Values estimated by a neural network for possibly hypothetical materials (not calculations):

Calculations on Pr4Ge2C (I-4) with ML-DFT (r2SCAN) yield a solar absorptance αs (opaque) of 53.5 %.